Surrogate-model predictions

Crystal & Symmetry & Case & Functional & Remark & Result \\
\hline
α-Al2O3 & - & Li_Al substitution next to Zn substituting for Al & estimated HSE06 & shallow levels aren't counted & +2/+1 thermodynamic level below the CBM 7.88 eV \\
4H-silicon carbide & - & complex of tantalum substituting for carbon and vanadium substituting for silicon & surrogate HSE & - & complex binding energy ((Ta_C-vanadium_Si)⁺ formed from Ta_C⁺ + vanadium_Si⁰, isolated defects minus complex) 1 eV \\
wurtzite GaN & - & nearest-neighbor pair of a Be atom at an interstitial site and Ge replacing a Ga atom & ML-predicted HSE06 & - & association energy for Ge_Ga(+1) + Be_i(+2) → Ge_Ga–Be_i(+3) -1.04 eV \\
monoclinic HfO2 & P21/c & nearest-neighbor pair of a Mn interstitial and Ag at a Hf site & ML-predicted HSE06 & shallow levels aren't counted & energy of the -3/-4 transition above the valence band top 5.26 eV \\
zinc-blende GaP & - & F occupying one P site as a nearest neighbour of the Li-on-Ga substitution & surrogate HSE06 & - & reaction energy gain for F_P(+1) + Li_Ga(-2) → F_P–Li_Ga(-1) 1.93 eV \\
cubic diamond (C) & - & Co_i-Li_i complex & ML-estimated HSE06 & - & binding energy (positive if they attract) (Fermi level at the conduction band's bottom) 2.06 eV \\
β-Si3N4 & P63/m & vacancy of Si next to interstitial vanadium (V, which isn't a vacancy) & ML-predicted HSE06 & - & binding energy E$_{b}$ (isolated defects minus complex) for neutral pair from neutral constituents 8.61 eV \\
diamond cubic Si & Fd-3m & silver on the silicon site paired with a platinum atom occupying a silicon site & ML-HSE06 & - & charge-conserving binding energy for Ag_Si(0) + Pt_Si(0) → Ag_Si–Pt_Si(0) 1.54 eV \\
β-Ga2O3 & - & Ca-on-Ga substitution with the Y-on-Ga substitution as its nearest neighbour & estimated HSE06 & - & fixed-charge binding energy (q = -1) 0.01 eV \\
zircon, ZrSiO4 & - & F_O-Ni_i pair & ML-predicted HSE06 & - & fixed-charge binding energy for F_O(-1) + Ni_i(-1) → F_O–Ni_i(-2) 0.59 eV \\
α-quartz SiO2 & P3221 & one Ca atom in place of a host Si atom adjacent to one Y atom in place of a host Si atom & estimated HSE06 & - & binding energy for Ca_Si(0) + Y_Si(-1) → Ca_Si–Y_Si(-1) 1.84 eV \\
zincite (ZnO) & - & Sc on the Zn site beside substitutional N on the O sublattice & ML-HSE06 & - & energy lowering upon pairing, N_O(-1) + Sc_Zn(+1) → N_O–Sc_Zn(0) 0.75 eV \\
InGaZnO4 & P2/m & Al_Zn-Se_O pair, an ordered alloy & surrogate HSE06 & - & binding energy (positive if they attract) (Al_Zn(+1) + Se_O(+2) → Al_Zn–Se_O(+3)) -0.92 eV \\
Ge & Fd-3m & mobile interstitial Hf carrying total charge 0, diamond-cubic & ML-estimated r2SCAN & - & migration energy 1.75 eV \\
monoclinic ZrO2 & - & single Al atom replacing Zr immediately neighbouring the Si_Zr substitutional defect & surrogate HSE06 & shallow levels aren't counted & transition level above valence band (-1/-3) 5.05 eV \\
bulk 2H-WS2 & - & Cl_int in the -1 charge state & surrogate r2SCAN & - & kinetic barrier to long-range diffusion 1.02 eV \\
wurtzite AlN & P63mc & As on N's site next to Ga on Al's site & surrogate HSE06 & - & complex binding energy with E_F at the valence band's top 0.4 eV \\
hexagonal La2O3 & - & tellurium in place of one oxygen atom paired with a vacancy on the oxygen site & estimated HSE06 & - & binding energy with pair and constituents neutral 0.68 eV \\
zinc-blende BAs & - & nearest-neighbor pair of Br substituting for As and a Be atom occupying a B site & ML-estimated HSE06 & - & binding energy (positive if they attract) (between neutral defects) 2.46 eV \\
Hf0.5Zr0.5O2 in hafnia's polar orthorhombic form, with Hf and Zr in alternate (001) planes & - & Cd_Hf-Ge_Hf complex & ML-predicted HSE06 & - & binding energy for Cd_Hf(0) + Ge_Hf(0) → Cd_Hf–Ge_Hf(0) 0.62 eV \\
bixbyite Sc2O3 & - & Ge in interstitial configuration in charge state +4 & ML-predicted HSE06 & - & migration barrier 2.05 eV \\
cuprite Cu2O & - & C on Cu's site next to Na on Cu's site & ML-HSE06 & shallow levels aren't counted & +1/0 transition level relative to the CBM (downward) 0.86 eV \\
rutile SnO2 & P42/mnm & 1NN complex of the Ta-on-Sn substitution with a single Ag atom replacing Sn & ML-predicted HSE06 & shallow levels aren't counted & +1/0 level below the conduction band minimum 2.29 eV \\
zinc-blende GaAs & - & Ba_Ga-Te_As pair & ML-HSE06 & shallow levels aren't counted & transition level above valence band (+1/0) 0.1 eV \\